Assume the ML-estimated bandgap of Ta0.7Nb1.3AgAsS10 is 0.9 electron-volts.

Assume the ML-estimated bandgap of Y₄Ti₂.₄Ge₀.₆O₁₂ is 3.7 electron-volts.

Assume the ML-estimated bandgap of Cs₅H₃O is 3.2 electron-volts.

Assume the ML-estimated bandgap of GaO₆Pb₂Sb is 1.7 electron-volts.

Assume the ML-estimated bandgap of BaGdCu₀.₉₅Cs₀.₀₅Te₃ is 1.3 electron-volts.

Assume the ML-estimated bandgap of FeH₆C₂S₂O₄ is 3.0 electron-volts.

Assume the ML-estimated bandgap of Zn₁.₀₆Cu₂.₀₉Ge₀.₉₅Te₀.₀₅Se₃.₉₅ (space group I4̄, no. 82) is 1.2 electron-volts.

Assume the ML-estimated bandgap of AlNdO₉W₂ is 3.4 electron-volts.

Assume the ML-estimated bandgap of Zr₀.₄Ru₀.₆O₂ is 0.35 electron-volts.

Assume the ML-estimated bandgap of K₃PrTe₃ is 2.2 electron-volts.

Assume the ML-estimated bandgap of CaP₂Si is 2.2 electron-volts.

Assume the ML-estimated bandgap of Cu₃SSe₃Ta is 2.2 electron-volts.

Assume the ML-estimated bandgap of BaIn₂Te₄ (space group I4/mcm, no. 140) is 1.5 electron-volts.

Assume the ML-estimated bandgap of YbPr₀.₁₅Ce₀.₈₅S₃ is 1.2 electron-volts.

Assume the ML-estimated bandgap of CuInS₁.₁₁Se₀.₈₉ is 1.4 electron-volts.

Assume the ML-estimated bandgap of H₂O₃Si (space group Cmc2₁, no. 36) is 7.7 electron-volts.